Estimates, from a fitted model

# ML-estimated shear modulus [gigapascals]
Li$_2$PTe$_3$ = 9.8
MnCaNi$_2$Sb$_2$ = 38.5
SrNd$_2$Ga$_2$O$_7$ = 82
Eu$_2$BaSc$_2$O$_7$ (I4/mmm, #139) = 72
TiSiO4 = 89
ScMo$_5$W$_3$ = 106
BaCuTe = 24.0
NbSbRu$_2$O$_8$ = 96
NdLaO$_3$ = 59
Ba$_2$EuAg$_3$O$_7$ = 44.4
NaCe$_2$Sr$_2$P$_4$N$_{11}$ = 66
PrGd$_3$Ge$_6$Pd$_6$ = 40.7
GdClO$_5$ = 23.2
Pna21 MgGeO2 = 38.1
CdH4SeO6 = 14.4
Zr$_{1.96}$Nb$_{0.04}$AlC = 92
KTaP$_2$O$_8$ (R-3, #148) = 26.6
PTaV = 122
Ba0.92Ni4Sn1.68Sb10.32 = 42.5
MnTeO4 = 55
V2N = 139
GePtI = 22.1
Ba$_{0.92}$Ni$_4$Sb$_{10.9}$Sn$_{1.1}$ = 42.7
Fe$_2$Si$_2$Li$_4$O$_9$ = 53